In place of calculations or measurements, all entries below give a machine-learned model's estimate of what the named method would yield. Some random noise has been added.

If you need the interfacial work of separation (both surfaces relaxed, impurity retained by the one that binds it more strongly) for an overlayer of Sr(111) on N-terminated ε-Fe2N-structured Ta$_{2}$N($\bar{1}$2$\bar{1}$1) with 3.9 atoms of Zr per square nanometre at the buried interface (remark: this method has passed no lab check, and failed one on pairs that react), ML-r2SCAN+rVV10 gives 1.5 J/m2.
Modelling substitutional Sb on the As site paired with a vanadium interstitial defect in AlAs with ML-HSE06, one finds that the E$_{bind}$ (energy cost of separating the pair) for neutral defects is 0.69 eV.
For reference, the ML-HSE06 Eb (neutral defects, energy cost of separating the pair) for the Pt interstitial paired with a substitutional Fe impurity at the La site (Pt_i–Fe_La) in rhombohedral LaAlO3 is 3.8 eV.
Turning to Ge containing interstitial Ru attached to a vacancy whose nearest neighbours include four Sb, the ML-HSE06 sequential binding energy (energy with which the preformed neutral cluster holds one further neutral interstitial) amounts to 1.64 eV.
The ML-HSE06 sequential binding energy (energy with which the preformed neutral cluster holds one further neutral interstitial) for a single Sc interstitial bound to a monovacancy with two In substituted in its first shell in diamond cubic Si is 2.2 eV.
The ML-HSE06 value of the binding energy (neutral pair from neutral constituents, energy cost of separating the pair) for the (Sc_Ca + Be_Ca) complex in fluorite CaF2 is about 1.83 eV.
Q: What is the ML-HSE06 complex binding energy for neutral pair from neutral constituents (energy released on pairing) for Co on Si's site next to interstitial S in 4H-SiC (P63mc)? A: 4.1 eV.
Evaluating the interfacial segregation energy for Ga at a site normally held by Si where a-Sn$_{0.6}$Zn$_{0.4}$O$_{1.6}$ meets Si(001) (remark: an idealized interface; a learned potential made the glass) with ML-r2SCAN gives -0.4 eV.
At the ML-r2SCAN level, the interface segregation energy (referenced to the dopant inside the semiconductor, negative if the best interface site attracts it) for the a-Hf$_{2}$La$_{2}$O$_{7}$/Si(001) heterointerface hosting a single Hf interstitial (remark: an idealized interface; a learned potential made the glass) is about -3.0 eV.
Estimated interface segregation energy (lowest-energy interface site minus semiconductor bulk site) for the Li_i defect at the plane of contact between ZrGe (FeB type) and Si(111) (remark: an idealized interface) (ML-r2SCAN): about -0.2 eV.
